Estimated by a model fitted to DFT

ML-predicted HSE06 gives the nearest-neighbour configuration of an interstitial Cu atom and the P-on-Si substitution in quartz (SiO2) (space group P3221) a defect-pair binding energy for P_Si(+1) + Cu_i(+1) → P_Si–Cu_i(+2) of -1.29 eV.
ML-HSE06 predicts that F on O's site next to W on Zr's site in monoclinic ZrO2 has a binding energy for F_O(+1) + W_Zr(-1) → F_O–W_Zr(0) of 0.3 eV.
ML-estimated HSE06 predicts that Hf occupying one Sc site paired with an extra H atom between lattice sites at nearest-neighbour distance in cubic Sc2O3 has a binding energy (positive if they attract) (Fermi level at mid-gap) of -0.24 eV.
ML-predicted HSE06 predicts that the nearest-neighbour configuration of Si substituting for Al and As substituting for N in wurtzite AlN (space group P63mc) (remark: shallow levels aren't counted) has a +1/-1 thermodynamic level (from VBM) of 5.07 eV.
ML-predicted HSE06 predicts that the F_O-La_Y pair in bixbyite Y2O3 (remark: shallow levels aren't counted) has a ε(-1/-2) referenced to the valence band edge of 5.62 eV.
ML-predicted r2SCAN gives I_O + V_O complex in charge state -1 in Al2O3 (space group C2/m) (θ-phase) a migration barrier of 4.51 eV.
ML-estimated HSE06 predicts that zirconium on the gallium site beside molybdenum replacing a gallium atom in beta-Ga2O3 (space group C2/m) has a pair binding energy (Mo_Ga(0) + Zr_Ga(+1) → Mo_Ga–Zr_Ga(+1)) of 0.08 eV.
ML-predicted HSE06 gives a Cu_i interstitial paired with interstitial N in diamond cubic Si (space group Fd-3m) a complex binding energy with E_F at the conduction band's bottom of 1.37 eV.
estimated DFT-HSE06 gives Ti on the Si site neighboring vanadium on the Si site in 4H-SiC (space group P63mc, No. 186) (remark: shallow levels aren't counted) a transition level ε(+/0) measured from the VBM of 1.06 eV.
estimated HSE06 predicts that the first-neighbour pair formed by Ni occupying one Mg site and a single F atom replacing O in MgO (space group Fm-3m) has a Fermi-level-dependent binding energy at the conduction band's bottom of 1.57 eV.
ML-estimated HSE06 gives an interstitial Fe atom in the first coordination shell of H at an interstitial site in rutile TiO2 an energy released by the reaction Fe_i(0) + H_i(+1) → Fe_i–H_i(+1) of 0.2 eV.
surrogate HSE06 gives Be on the B sublattice paired with Cl at an interstitial site at nearest-neighbour distance in BN (space group F-43m) (remark: shallow levels aren't counted) a ε(-1/-2) − E_V of 4.9 eV.
estimated HSE06 gives Si on Hf's site next to interstitial K in monoclinic HfO2 (space group P21/c) (remark: shallow levels aren't counted) a 0/-1 thermodynamic level (from VBM) of 4.69 eV.
surrogate HSE06 gives vacancy-assisted W on Ge sites (with V_Ge), q = +3 in germanium a migration barrier of 1.79 eV.
ML-estimated HSE06 predicts that a niobium atom occupying a tin site next to a Si_Sn substitution in rutile SnO2 (space group P42/mnm) has a binding energy (positive if they attract) (Fermi level at the conduction band's bottom) of 0.23 eV.
ML-predicted HSE06 gives the nearest-neighbour pair of Hf on the In sublattice and one Na atom in place of a host In atom in c-In2O3 (remark: shallow levels aren't counted) a transition level above valence band (+2/+1) of 0.04 eV.
ML-HSE06 gives Cd on Ge's site next to Se on O's site in argutite (GeO2) a binding energy (positive if they attract) (Cd_Ge(-1) + Se_O(+1) → Cd_Ge–Se_O(0)) of 1.89 eV.
surrogate HSE06 gives the Cu_Zn-Hf_Zn pair in wurtzite ZnO a binding energy in the neutral charge state of 0.81 eV.
ML-predicted HSE06 gives a complex of the C-on-Ga substitution and the K interstitial at nearest-neighbour separation in α-GaN an association energy for C_Ga(+1) + K_i(+1) → C_Ga–K_i(+2) of 0.29 eV.
surrogate HSE06 predicts that C substituting for Si adjacent to a single N atom replacing Ge in SiGe, ordered as zinc blende (the real alloy is random) has a Fermi-level-dependent binding energy at the conduction band's bottom of 0.49 eV.
ML-HSE06 gives W on the Cd sublattice adjacent to an extra Na atom between lattice sites in zinc-blende CdTe a binding energy (positive if they attract) (W_Cd(+2) + Na_i(+1) → W_Cd–Na_i(+3)) of -0.55 eV.
ML-HSE06 predicts that Mo occupying one In site immediately neighbouring Co at an interstitial site in zinc-blende InP (space group F-43m) (remark: shallow levels aren't counted) has a +2/+1 ionization level above the VBM of 0.67 eV.
ML-HSE06 predicts that an extra, interstitial Cu atom beside Zn substituting for Hf in HfZrO4 (space group Pc) (an ordered alloy) has a binding energy for Zn_Hf(0) + Cu_i(+2) → Zn_Hf–Cu_i(+2) of 1.03 eV.
ML-estimated HSE06 predicts that a nearest-neighbor pair of Cu in place of one Ga atom and Ba replacing a Ga atom in zinc-blende GaAs (space group F-43m) (remark: shallow levels aren't counted) has a ε(0/-1) referenced to the valence band edge of 0.31 eV.